Q: What does ML-r²SCAN+rVV10 give for monolayer BiOBr on PdBi2?
A: The ideal work of separation (unrelaxed) is 0.28 J/m².

Q: What does ML-r²SCAN give for Mo3Ag4 (I4/mmm)?
A: The predicted band gap is 0.00 eV.

Q: What does ML-r²SCAN give for Se0.46As0.35Nb0.19 glass (remark: a learned potential made the glass)?
A: The total dielectric constant (electronic + ionic) is 14.7.

Q: What does an ML model of a dielectric-dependent hybrid with spin–orbit coupling give for a strontium hafnate/LaGa0.5Sc0.5O3 heterostructure (substrate: KTa0.25Nb0.75O3(001)) (remark: this method failed a lab check)?
A: The conduction band lineup (LaGa0.5Sc0.5O3 measured from SrHfO3) is 0.69 eV.

Task: estimate the ML-r²SCAN+rVV10 result for purple plague (111)/1L-MoSi2N4.
Answer: ideal work of separation (unrelaxed) 0.30 J/m²

Q: What does ML-r²SCAN+rVV10 give for the point defect Va_O[0] in Na2W2O7 (Imma) (O-rich regime)?
A: The formation enthalpy is 4.46 eV.

Task: estimate the ML-r²SCAN+rVV10 with HSE06 band edges result for Al5C3N(0001) covered by tetragonal barium titanate (110).
Answer: valence band lineup (BaTiO3 measured from Al5C3N) -2.82 eV

Q: What does ML-r²SCAN give for the interface between HfNi2Si2 and InGaP2(110)?
A: The interfacial energy is 0.96 J/m².

Q: What does ML-r²SCAN give for CaCd2MnH8 (P-3m1)?
A: The predicted band gap is 0.66 eV.

Task: estimate the ML-r²SCAN+rVV10 with HSE06 band edges result for P63/mmc MnTe(0001) on Pnma Ba3GeO(010).
Answer: valence band lineup (MnTe measured from Ba3GeO) -0.61 eV

Task: estimate the ML-r²SCAN+rVV10 with HSE06 band edges result for barium hexafluorotitanate (01-12) covered by cadmium fluoride (110).
Answer: valence band lineup (CdF2 measured from BaTiF6) 0.88 eV

Q: What does ML-HSE give for Na6Ir2Rh3Au5S16 (Pbam)?
A: The predicted band gap is 1.59 eV.

Q: What does ML-r²SCAN give for amorphous SiO2/HfO2 with an oxide layer of 75% W and 25% Dy (remark: a learned potential made the glass; this method failed a lab check; the HfO2 is largely crystalline)?
A: The ΔVth is -0.201 V.

Q: What does ML-r²SCAN+rVV10 give for Ge0.42S0.42In0.16 glass (remark: a learned potential made the glass)?
A: The density (d) is 4.40 g/cm^3.

Q: What does ML-r²SCAN give for a neutral La vacancy in LaRh2Si2 (I4/mmm) (La-rich)?
A: The formation enthalpy is 4.17 eV.

Task: estimate the ML-r²SCAN result for the interface between CuAl and silicon(110), with Zr segregated at the interface.
Answer: interfacial energy 0.72 J/m²